Surrogate-model predictions

P63/mmc Be(10-11) on Pm-3m YPt3(100) was studied in estimated r2SCAN+rVV10, where its work of separation equals 4.79 J/m². Within estimated r2SCAN+rVV10, Pmmn TaNi3(010) on P-3m1 CaZn2As2(0001) (remark: this method failed a lab check: work of separation) is found to have a work of separation of 2.6 J/m². a film of Ni3Sn4(001) on molybdenum disilicide (110) was studied in estimated r2SCAN+rVV10, where its work of separation equals 2.67 J/m². a film of nickel disilicide (111) on RbAgO(110) was studied in estimated r2SCAN+rVV10 (remark: this method failed a lab check: work of separation), where its work of separation equals 0.53 J/m². Cmcm TaB(111) on Fm-3m Fe3Al(111) was studied in estimated r2SCAN+rVV10, where its work of separation equals 4.45 J/m². a film of zinc pyrovanadate (110) on rhodium trifluoride (01-12) was studied in estimated r2SCAN+rVV10, where its work of separation equals 1.15 J/m². Within estimated r2SCAN+rVV10, a film of Ti9Se2(010) on zirconium dihydride (101) is found to have a work of separation of 2.07 J/m². Within estimated r2SCAN+rVV10, the zirconium carbide (001) (rock salt type)/lanthanum(111) interface (remark: this method has passed no lab check, and failed one on pairs that react) is found to have a work of separation of 2.16 J/m². Within estimated r2SCAN+rVV10, I41md TaAs(001) on F-43m ErAuSn(110) (remark: this method failed a lab check: work of separation) is found to have a work of separation of 3.1 J/m². a film of titanium trialuminide (112) on beryllium(10-10) was studied in estimated r2SCAN+rVV10, where its work of separation equals 2.91 J/m². Within estimated r2SCAN+rVV10, I-42d CuInS2(110) on P213 ZrOS(110) is found to have a work of separation of 1.17 J/m². a film of vanadium diboride (10-11) on Ti2GaC(0001) was studied in estimated r2SCAN+rVV10, where its work of separation equals 4.72 J/m².